Estimated by a model fitted to DFT

We ran ML-r2SCAN+rVV10 on P63/mmc RhTe(10-11) on Im-3m Mo(111) and found that its work of separation W$_{sep}$ is 3.87 J/m^2.

We ran ML-r2SCAN+rVV10 on the NiAl (110)/CaWO$_{4}$ (001) interface (remark: this method failed a lab check: a work of adhesion's change between two substrates) and found that its work of separation W$_{sep}$ is 0.48 J/m^2.

When NiAs-type RhTe (10$\bar{1}$0) on a lorándite TlAsS$_{2}$ (001) substrate is calculated with ML-r2SCAN+rVV10 (remark: this method failed a lab check: work of separation), the work of separation W$_{sep}$ is 0.34 J/m^2.

When Heusler Co$_{2}$MnSn (100) on an orthorhombic FeAl$_{3}$Si$_{2}$ (001) substrate is calculated with ML-r2SCAN+rVV10, the work of separation W$_{sep}$ is 4.57 J/m^2.

When Fd-3m C(110) on Pm-3m BaSnO3(100) is calculated with ML-r2SCAN+rVV10, the work of separation W$_{sep}$ is 1.58 J/m^2.

When fcc Cu (100) on a tetragonal PrOI (001) substrate is calculated with ML-r2SCAN+rVV10 (remark: this method failed a lab check: work of separation), the work of separation W$_{sep}$ is 0.41 J/m^2.

When monoclinic Sr$_{2}$Ru$_{3}$O$_{10}$ (10$\bar{1}$) on a fcc Al (110) substrate is calculated with ML-r2SCAN+rVV10, the work of separation W$_{sep}$ is 4.71 J/m^2.

When hexagonal LaGa$_{2}$ (0001) on a hexagonal AlB$_{2}$ (0001) substrate is calculated with ML-r2SCAN+rVV10, the work of separation W$_{sep}$ is 3.09 J/m^2.

When cubic HfW$_{2}$ (110) on a Heusler Co$_{2}$MnSn (110) substrate is calculated with ML-r2SCAN+rVV10, the work of separation W$_{sep}$ is 4.37 J/m^2.

When Fm-3m Ag(110) on Fm-3m RbCl(100) is calculated with ML-r2SCAN+rVV10 (remark: this method failed a lab check: work of separation), the work of separation W$_{sep}$ is 0.35 J/m^2.

We ran ML-r2SCAN+rVV10 on Fm-3m Rh(111) on Fm-3m CsF(100) (remark: this method failed a lab check: work of separation) and found that its work of separation W$_{sep}$ is 0.46 J/m^2.

We ran ML-r2SCAN+rVV10 on cubic MgAg (100) on a hexagonal Hf$_{5}$Ge$_{3}$ (0001) substrate and found that its work of separation W$_{sep}$ is 2.52 J/m^2.